Surrogate-model predictions

monoclinic HfO2, C on interstitial sites with charge +2 by ML-r2SCAN => migration barrier 1.36 eV
AlN, Sb atom at an interstitial site in the 0 charge state, wurtzite by ML-estimated r2SCAN => activation energy for migration 1.33 eV